CuIn4Nb5O20 (P-1) by ML-r²SCAN+rVV10 and r²SCAN → e⁻ polaron binding energy 207 meV
Ba3YNb6Fe3O24 (P-1) by ML-r2SCAN meta-GGA → e⁻ polaron binding energy 312 meV
FeGa3O6 (P-1) by ML-r2SCAN meta-GGA → e⁻ polaron binding energy 281 meV
La4Nb2O11 (P-1) by ML-r2SCAN meta-GGA → e⁻ polaron binding energy 351 meV
CaAl2GeO6 (R-3) by ML-r2SCAN meta-GGA → e⁻ polaron binding energy 166 meV
B3ScO6 (Cmc21) by ML-r2SCAN meta-GGA → e⁻ polaron binding energy 424 meV
RbLiGa2C4O12 (P2_1/m) by ML-r2SCAN meta-GGA → e⁻ polaron binding energy 212 meV
Gd2SiHg2S2O8 (Pbcm) by ML-r2SCAN meta-GGA → e⁻ polaron binding energy 169 meV
Ca4Hf3SnO12 (P-1) by ML-r2SCAN meta-GGA → e⁻ polaron binding energy 170 meV
ordered GaAs0.875P0.125 (F-43m) by ML-r²SCAN+rVV10 and r²SCAN → e⁻ polaron binding energy 2 meV
Ac2TeF4 (R-3m) by ML-r2SCAN meta-GGA → e⁻ polaron binding energy 103 meV
PbTiSe3 (P2_1/m) by ML-r2SCAN meta-GGA → e⁻ polaron binding energy 42 meV